Estimates for ideal, clean interfaces

ML-r2SCAN+rVV10 predicts that Li2AgSb(100) with an OsAl2(001) overlayer has an interfacial work of separation of 1.83 J/m^2.